Machine-learning estimates, not calculations

We ran ML-r²SCAN+rVV10 on the Fm-3m nickel (100)/R-3m SmSI (0001) interface (remark: this method failed a lab check: work of separation) and found that its ideal work of separation is 0.71 J m⁻².
When the I4/mcm strontium disulfide (112)/Fm-3m rubidium oxide (110) interface is calculated with ML-r²SCAN+rVV10, the ideal work of separation is 0.85 J m⁻².
When the R-3m PtTe (0001)/P63/mmc titanium (10-11) interface is calculated with ML-r²SCAN+rVV10, the ideal work of separation is 2.45 J m⁻².
We ran ML-r²SCAN+rVV10 on Fm-3m ScSe(100) on F-43m ZnS(100) (remark: this method failed a lab check: work of separation) and found that its ideal work of separation is 1.05 J m⁻².
We ran ML-r²SCAN+rVV10 on the R-3m bismuth (0001)/I4/mmm Sr3Ti2O7 (001) interface (remark: this method failed a lab check: work of separation) and found that its ideal work of separation is 0.37 J m⁻².
We ran ML-r²SCAN+rVV10 on Im-3m Na(111) on Fm-3m K2S(111) (remark: this method failed a lab check: work of separation) and found that its ideal work of separation is 0.3 J m⁻².
When P63/mmc Ti(10-11) on P63/mmc RhTe(10-11) is calculated with ML-r²SCAN+rVV10, the ideal work of separation is 4.08 J m⁻².
We ran ML-r²SCAN+rVV10 on the Pm-3m LuMg (110)/R-3c nickel carbide (01-12) interface and found that its ideal work of separation is 4.08 J m⁻².